Learned estimates of DFT results for possibly hypothetical materials (not first-principles results):

Calculations on Cu2PtI6 (P1) with ML-r²SCAN yield a high-frequency dielectric constant ε_∞ (r2SCAN) of 8.2.
Calculations on CaIn3O5(OH) (P2) with ML-r²SCAN yield an electronic dielectric constant of 3.97.
With ML-HSE06, we obtain for Cs2Cu3HfF12 (R-3m) an electronic dielectric constant of 2.23.
With ML-r²SCAN, we obtain for Ag2BeSnS4 (I-4) an electronic dielectric constant of 6.66.